ML-r²SCAN+rVV10 gives triclinic Ge6Te9WS7 (P-1, triclinic) a m_h of 1.68 m_e.

ML-r²SCAN+rVV10 predicts that triclinic Pr(BrH2SC3)3·2H2O (P-1, triclinic) has a m_h of 5.5 m_e.

ML-r2SCAN meta-GGA gives monoclinic PbSnV2O8 (C2/m, monoclinic) a m_h of 2.19 m_e.

ML-r2SCAN meta-GGA predicts that Cs5Ge2TeS6 (C2/m) has a m_h of 6.4 m_e.

ML-r²SCAN+rVV10 predicts that SrAs4Se7 (P-3m1) has a m_h of 0.59 m_e.

ML-r²SCAN, averaged at 300 K, over all directions predicts that orthorhombic BaGaLa2O5(OH) (Pna2_1, orthorhombic) has a ⟨m_h*⟩ of 5.2 m_e.

ML-HSE06 with spin-orbit coupling where it matters, averaged at 300 K predicts that triclinic CsTe3AsAu2S (P-1, triclinic) has an average hole effective mass (HSE06) of 0.62 m_e.

ML-r²SCAN+rVV10 predicts that C22H29BO4 (P63/mmc) has a m_h of 9.6 m_e.

ML-r²SCAN+rVV10 predicts that monoclinic C7H2NBr2Cl (P2_1/m, monoclinic) has a m_h of 3.6 m_e.

ML-r2SCAN meta-GGA predicts that SnUS4 (P-1) has a m_h of 2.08 m_e.

ML-r²SCAN+rVV10 predicts that tetragonal K2BiPuSe4 (I-42m, tetragonal) has a m_h of 6.3 m_e.

ML-r2SCAN meta-GGA predicts that Al3In2Ga3N8 (P-43m) has a m_h of 1.40 m_e.

ML-r²SCAN+U predicts that orthorhombic YTbGeO5 (Pbam, orthorhombic) has a m_h of 2.93 m_e.

ML-r²SCAN+rVV10 predicts that orthorhombic Mn5H2Cl2N4 (P2_12_12_1, orthorhombic) has a m_h of 9.1 m_e.

ML-r²SCAN+rVV10 gives triclinic C10H13NO5 (P-1, triclinic) a m_h of 8.9 m_e.

ML-r²SCAN+rVV10 predicts that orthorhombic BeIn2S2O2 (Pnma, orthorhombic) has a m_h of 1.15 m_e.

ML-r²SCAN+rVV10 predicts that monoclinic BaSrHg4Se6 (P2/c, monoclinic) has a m_h of 1.02 m_e.

ML-r²SCAN+rVV10 predicts that monoclinic AgIBr4 (C2/c, monoclinic) has a m_h of 2.39 m_e.

ML-r²SCAN+rVV10 gives monoclinic K2BiSbTe4 (P2/m, monoclinic) a m_h of 1.05 m_e.

ML-r2SCAN meta-GGA predicts that orthorhombic CaSnO3 (calcium tin oxide) (Imma, orthorhombic) has a m_h of 1.92 m_e.

ML-r²SCAN+rVV10 gives rhombohedral CoAlSi2Te6 (R-3, rhombohedral) a m_h of 0.82 m_e.

ML-r²SCAN+rVV10 gives cubic Sb18H13ClS (I2_13, cubic) a m_h of 1.51 m_e.

ML-r²SCAN+U gives Lu3WO7 (C2221) a m_h of 3.5 m_e.

ML-r²SCAN+rVV10 gives triclinic C4H6F2N2OV (P-1, triclinic) a m_h of 18.5 m_e.